Output of a DFT surrogate (not calculations):

- ordered Sr0.25Ca0.75Ac2O4 [C222_1]: ML-HSE reflectance below the gap 0.100
- Se12H16Mo6GaO2S2 [P-1]: ML-r2SCAN+rVV10 electron density of states mass 3.7 m_e
- FeMg30O32Pb [Pmmm]: ML-r2SCAN+U distance to the next conduction band of its spin 0.17 eV
- AlCdGaS4 [I-4]: ML-r²SCAN vibrational free energy (100 K) 40.2 meV/atom
- AuCuPtSc [I-4m2]: ML-r²SCAN (remark: probably metallic, and in good metals electrons carry most of the heat) minimum lattice thermal conductivity 0.753 W/(m K)
- F2H4N10 [P2_1/c]: ML-r2SCAN+rVV10 shifted to the HSE06 gap direct absorption at 589 nm 0.0 per μm
- bismuth niobate [Cmc2_1]: ML-r2SCAN shifted to the HSE06 gap direct absorption at 589 nm 0.0 per μm
- Al0.375Ga0.625P0.5Sb0.5/In0.75Al0.25As, coherently strained to (001)-oriented InP: ML-HSE06 + spin-orbit coupling predicted second layer's gap 0.87 eV
- CrFeP [Pnma]: ML-r²SCAN highest phonon frequency 466 cm-1
- FeGd2InO7 [Imma], evaluated at temperature T = 300 K: ML-r²SCAN median free path (heat carriers) 24.2 nm
- O3SSb4Se2 [P2_1/c]: ML-r2SCAN+rVV10 and r2SCAN electron polaron binding 48 meV
- IMg4SbTe2 [I-42m]: ML-r2SCAN+rVV10 volume 34.3 Å³ per atom
- CuRh2Ta [Pmmn]: ML-r²SCAN (remark: probably metallic, and in good metals electrons carry most of the heat) minimum lattice thermal conductivity 0.97 W/(m K)
- ordered Ca3YInSi0.5Ge2.5 [C2]: ML-r²SCAN resistivity times mean free path along worst axis 117 ×10⁻¹⁶ Ω m²
- F12HgSb2 [C2]: ML-r2SCAN+rVV10 widest phonon gap 106 cm-1
- Au2CrO6 [Aea2]: ML-r2SCAN shifted to the HSE06 gap predicted onset above band gap 0.260 eV